ML-HSE06 with spin–orbit coupling gives the Al0.0625Ga0.9375As0.0625Sb0.9375–In0.0625Al0.9375As0.5625Sb0.4375 heterointerface, (001) orientation, at the in-plane lattice constant of GaP0.0625Sb0.9375 (remark: this method failed a lab check) a conduction band offset of the second layer with respect to the first layer of 0.13 eV.
ML-HSE06 with spin–orbit coupling predicts that the GaAs–In0.75Al0.25P heterointerface, (110) orientation, at the in-plane lattice constant of AlP (remark: this method failed a lab check) has a conduction band offset of the second layer with respect to the first layer of -0.23 eV.
ML-HSE06 with spin–orbit coupling gives the GaP–GaAs0.4375P0.5625 heterointerface, (110) orientation, at the in-plane lattice constant of GaAs (remark: this method failed a lab check) a conduction band offset of the second layer with respect to the first layer of 0.08 eV.
ML-HSE06 with spin–orbit coupling gives the InAs–In0.875Al0.125As0.75Sb0.25 heterointerface, (001) orientation, at the in-plane lattice constant of InP (remark: this method failed a lab check) a conduction band offset of the second layer with respect to the first layer of 0.26 eV.
ML-HSE06 with spin–orbit coupling predicts that the In0.0625Al0.6875Ga0.25N–In0.125Al0.625Ga0.25N heterointerface, (0001) orientation, at the in-plane lattice constant of GaN (remark: this method failed a lab check) has a conduction band offset of the second layer with respect to the first layer of -0.29 eV.
ML-HSE06 with spin–orbit coupling gives Cd0.5Mg0.5Se0.75Te0.25/ZnTe on ZnTe(110) (remark: this method failed a lab check) a conduction band offset of the second layer with respect to the first layer of 0.80 eV.
ML-HSE06 with spin–orbit coupling predicts that Al0.25Ga0.75As0.3125P0.6875/Al0.4375Ga0.5625As0.4375P0.5625 on GaAs(001) (remark: this method failed a lab check) has a conduction band offset of the second layer with respect to the first layer of -0.01 eV.
ML-HSE06 with spin–orbit coupling predicts that the AlAs0.4375P0.5625–MgS heterointerface, (110) orientation, at the in-plane lattice constant of GaAs0.9375Sb0.0625 (remark: this method failed a lab check) has a conduction band offset of the second layer with respect to the first layer of 0.38 eV.
ML-HSE06 with spin–orbit coupling predicts that the Si0.125Ge0.84375Sn0.03125–Al0.9375Ga0.0625As0.3125P0.6875 heterointerface, (001) orientation, at the in-plane lattice constant of GaAs (remark: this method failed a lab check) has a conduction band offset of the second layer with respect to the first layer of -0.31 eV.
ML-HSE06 with spin–orbit coupling gives the In0.875Ga0.125As–In0.4375Al0.5625As0.875Sb0.125 heterointerface, (001) orientation, at the in-plane lattice constant of In0.375Al0.625As (remark: this method failed a lab check) a conduction band offset of the second layer with respect to the first layer of 0.76 eV.
ML-HSE06 with spin–orbit coupling predicts that the In0.3125Al0.6875As0.3125P0.6875–In0.5625Al0.4375P heterointerface, (001) orientation, at the in-plane lattice constant of AlAs0.3125P0.6875 (remark: this method failed a lab check) has a conduction band offset of the second layer with respect to the first layer of 0.06 eV.
ML-HSE06 with spin–orbit coupling predicts that the In0.75Ga0.25As–Cd0.1875Mg0.8125Se heterointerface, (001) orientation, at the in-plane lattice constant of InP (remark: this method failed a lab check) has a conduction band offset of the second layer with respect to the first layer of 0.94 eV.
ML-HSE06 with spin–orbit coupling gives the CdS0.3125Se0.4375Te0.25–InAs heterointerface, (001) orientation, at the in-plane lattice constant of GaSb (remark: this method failed a lab check) a conduction band offset of the second layer with respect to the first layer of -0.42 eV.
ML-HSE06 with spin–orbit coupling predicts that Hg0.3125Zn0.6875S0.3125Se0.6875/Zn0.9375Mg0.0625Se on Ge(110) (remark: this method failed a lab check) has a conduction band offset of the second layer with respect to the first layer of 0.70 eV.
ML-HSE06 with spin–orbit coupling predicts that the Ge–Si0.5Ge0.5 heterointerface, (001) orientation, at the in-plane lattice constant of Si0.75Ge0.25 (remark: this method failed a lab check) has a conduction band offset of the second layer with respect to the first layer of -0.21 eV.
ML-HSE06 with spin–orbit coupling gives the Zn0.3125Cd0.6875Se–In0.4375Al0.5625As0.3125P0.1875Sb0.5 heterointerface, (001) orientation, at the in-plane lattice constant of GaP (remark: this method failed a lab check) a conduction band offset of the second layer with respect to the first layer of 0.30 eV.
ML-HSE06 with spin–orbit coupling predicts that the AlAs0.4375P0.5625–Ge heterointerface, (001) orientation, at the in-plane lattice constant of Ge (remark: this method failed a lab check) has a conduction band offset of the second layer with respect to the first layer of 0.29 eV.
ML-HSE06 with spin–orbit coupling predicts that the In0.875Ga0.125As–Al0.0625Ga0.9375As0.125Sb0.875 heterointerface, (001) orientation, at the in-plane lattice constant of InP (remark: this method failed a lab check) has a conduction band offset of the second layer with respect to the first layer of 0.96 eV.
ML-HSE06 with spin–orbit coupling predicts that the GaSb–Al0.75Ga0.25As0.0625Sb0.9375 heterointerface, (110) orientation, at the in-plane lattice constant of In0.25Al0.75Sb (remark: this method failed a lab check) has a conduction band offset of the second layer with respect to the first layer of 0.64 eV.
ML-HSE06 with spin–orbit coupling gives the Sn0.25Ge0.75–Si0.6875Ge0.3125 heterointerface, (110) orientation, at the in-plane lattice constant of Ge (remark: this method failed a lab check) a conduction band offset of the second layer with respect to the first layer of -0.05 eV.
ML-HSE06 with spin–orbit coupling predicts that InAs/In0.4375Al0.5Ga0.0625As0.75Sb0.25 on Al0.4375Ga0.5625Sb(001) (remark: this method failed a lab check) has a conduction band offset of the second layer with respect to the first layer of 0.68 eV.
ML-HSE06 with spin–orbit coupling gives the In0.0625Al0.25Ga0.6875As–ZnS0.25Se0.0625Te0.6875 heterointerface, (110) orientation, at the in-plane lattice constant of InP (remark: this method failed a lab check) a conduction band offset of the second layer with respect to the first layer of 0.62 eV.
ML-HSE06 with spin–orbit coupling predicts that In0.5625Al0.4375P/GaAs0.625P0.375 on GaAs(001) (remark: this method failed a lab check) has a conduction band offset of the second layer with respect to the first layer of 0.00 eV.
ML-HSE06 with spin–orbit coupling predicts that the GaAs0.875P0.125–In0.625Al0.375As heterointerface, (110) orientation, at the in-plane lattice constant of InP (remark: this method failed a lab check) has a conduction band offset of the second layer with respect to the first layer of 0.31 eV.